ML estimates for possibly hypothetical materials:

HgGeO3 (P-31m) by ML-r²SCAN → ε∞ (r2SCAN) 4.92
Zr2Pt2GaBi (I-42d), Pb on Bi's site, in the growth that favours it most by ML-r2SCAN with HSE06 band edges (remark: further charges may be stable) → ΔHf (EF = E_VBM + Eg/2) -0.05 eV
CuMnPtO6 (C2/c) by ML-r2SCAN+U (remark: without LO-TO splitting) → highest phonon wavenumber at q = 0 (without LO–TO splitting) 666 cm^-1
In6FePdO12 (R-3) by ML-r²SCAN → intrinsic resistivity at 300 K 52 μΩ·cm
glassy Se0.74Ge0.16Sb0.08As0.02 by ML-r²SCAN (remark: a learned potential made the glass) → low-frequency dielectric constant 10.3
Ca2FeTaO6 (R3) by ML-PBEsol+U → high-frequency dielectric constant 5.33
Dy3RhO6 (Pc) by ML-HSE (remark: 4f levels left out) → predicted bandgap energy 3.39 eV
Si3P2O9 (P63/m) by ML-r²SCAN → predicted bandgap energy 5.94 eV